# Properties predicted by machine learning for materials that may not exist (not simulated directly)

With ML-r2SCAN with HSE06 band edges, we obtain for SrSi on GaAs(001) (remark: this method failed a lab check) an electron Schottky barrier of 0.41 eV.
Calculations on the interface between NiGe and GaN(10-10) with ML-r2SCAN with HSE06 band edges (remark: this method failed a lab check) yield an electron Schottky barrier of 1.05 eV.
Calculations on Zn0.9375Cd0.0625Se0.625Te0.375/In0.5625Ga0.4375As on InP(001) with ML-HSE06+SOC (remark: this method failed a lab check) yield a band offset CBM(In0.5625Ga0.4375As) − CBM(Zn0.9375Cd0.0625Se0.625Te0.375) of -0.77 eV.
Calculations on an Ag(111)/AlSb(111)B junction with ML-r2SCAN+rVV10 (remark: this method failed a lab check) yield a work of separation W_sep of 1.35 J/m^2.
Calculations on CsAgF4 (caesium tetrafluoroargentate(III)) (P42cm, no. 101) with ML-r2SCAN and r2SCAN+rVV10 yield an electronic part of the relative permittivity (ε_el) of 2.67.
With ML-r2SCAN+rVV10, we obtain for monolayer MoSSe (Se side down) on Al(100) a work of separation without relaxation of 0.41 J/m^2.
With ML-r2SCAN+rVV10 with HSE06 band edges, we obtain for rhombohedral LaAlO3(01-12) grown on MgSc2S4(100) a band offset VBM(LaAlO3) − VBM(MgSc2S4) of -0.88 eV.
Calculations on cubic ZnS(110) grown on cubic C(100) with ML-r2SCAN+rVV10 with HSE06 band edges yield a band offset VBM(ZnS) − VBM(C) of -1.05 eV.
Calculations on Y4ThAs5 (Immm, no. 71) with ML-r²SCAN yield an intrinsic resistivity at 300 K of 21.5 micro-ohm cm.
Calculations on LiTiNbRh2O8 (Fmm2, no. 42) with ML-DD-r2SCANH with spin-orbit coupling yield an estimated band-gap energy of 2.30 eV.
With ML-HSE, we obtain for Cu2SnWO8 (P2/c, no. 13) an estimated band-gap energy of 1.76 eV.
With ML-r2SCAN, quasi-harmonic to first order, we obtain for CaYGaO4 (Pnma, no. 62) an α_V/3 at 300 K (r2SCAN) of 6.3 ppm/°C.
With ML-r2SCAN+rVV10, we obtain for amorphous Ge17Sb19Te35Se29 (remark: a learned potential made the glass) a formation energy E_f of -0.07 eV per atom.
Calculations on crystalline W3Al in contact with ZrO2 with ML-r²SCAN (remark: a learned potential made the glass) yield an ideal work of separation with unrelaxed surfaces of 3.10 J/m^2.
Calculations on BiO3 (P21/c, no. 14) with ML-r2SCAN+rVV10 yield a formation energy per atom of -0.62 eV per atom.
Calculations on Br on the Se site (BrSe) in Sc2SeS2 (Immm, no. 71) with ML-r2SCAN with HSE06 band edges (remark: further charges may be stable) yield an ε(+/0) − E_v of 2.10 eV.